Machine-learning estimates, not calculations

bixbyite In2O3, +4 state of the interstitial Ge atom by ML-predicted r2SCAN => migration enthalpy 1.34 eV
3C-SiC, Be at a Si site paired with Cl at a C site by ML-predicted HSE06 => binding energy (positive if they attract) (Be_Si(-2) + Cl_C(+1) → Be_Si–Cl_C(-1)) 3.13 eV
zircon, ZrSiO4, single H interstitial as a nearest neighbour of Al on the Zr sublattice by ML-HSE06 => binding energy of the pair in charge state +1 0.44 eV
SiGe, ordered as zinc blende (the real alloy is random), F replacing a Si atom next to a H atom at an interstitial site by estimated HSE06 (remark: shallow levels aren't counted) => E(0/-1) − E_VBM 0.97 eV
monoclinic HfO2, nearest-neighbour configuration of a single Se atom replacing O and Mg at a site normally held by Hf by ML-HSE06 (remark: shallow levels aren't counted) => energy of the +6/+4 transition above the valence band top 0.49 eV
cubic BN, first-neighbour pair formed by one Sn atom in place of a host B atom and the Mo_B substitutional defect by ML-HSE06 => energy lowering upon pairing, Mo_B(+1) + Sn_B(+1) → Mo_B–Sn_B(+2) -0.51 eV
bcc Mo, Se on Mo moving with a neighbouring V_Mo by ML-estimated r2SCAN => migration enthalpy 1.58 eV
ZnSe, Mn on the Zn site paired with a Zn vacancy in charge state -1, zinc-blende by estimated r2SCAN => migration barrier 1.4 eV